Provenance: each value below was estimated by a machine-learned model emulating the named method, and none was calculated or measured. Some random noise has been added.

For the Zn(0001)/Ga2O3(100) (β-gallia type) boundary decorated with N at 3/4 monolayer coverage (remark: not checked against measurements), the work of separation (relaxed separated slabs minus the joined interface, per unit area, with the impurity on its preferred side) at the ML-predicted DFT (r2SCAN) level of theory is 0.0 J/m^2.
Turning to a substitutional B atom at the SiGe(001) face beneath a layer of V3B2 (remark: an idealized interface), the ML-predicted DFT (r2SCAN) dopant segregation energy amounts to -1.62 eV.
With ML-predicted DFT (r2SCAN), the minimum segregation energy (interface minus semiconductor interior, at the most favourable site) for As on the Si sublattice at the interface of Si(110) with an overlayer of SrGe (remark: an idealized interface) is about -1.4 eV.
Modelling the Ag(111)/TiSi2(001) (C49 type) interface with H impurities at 1.1e15 cm⁻² (remark: not checked against measurements) with ML-predicted DFT (r2SCAN), one finds that the relaxed interfacial work of separation is 0.92 J/m^2.
Estimated binding energy of the complex (positive means attraction) for neutral pair from neutral constituents for the chromium-sulfur pair (Cr<sub>Si</sub>–S<sub>Ge</sub>) in zinc-blende SiGe (F-43m, an ordered alloy) (ML-predicted hybrid DFT (HSE06)): 2.5 eV.
For interstitial Li at the Pd (fcc)/Si(001) interface (remark: an idealized interface), the segregation energy (best interface site versus semiconductor bulk, negative values favour pile-up) at the ML-predicted DFT (r2SCAN) level of theory is about -0.6 eV.
The ML-predicted hybrid DFT (HSE06) result for the E$_{bind}$ for neutral pair from neutral constituents (positive = bound) of Se on N's site next to interstitial Pt in h-BN (P63/mmc) is 2.16 eV.
Modelling a complex of a fluorine substitutional and interstitial zirconium in diamond-cubic Ge with ML-predicted hybrid DFT (HSE06), one finds that the binding energy of the complex (> 0 is attractive) for neutral defects is 2.69 eV.
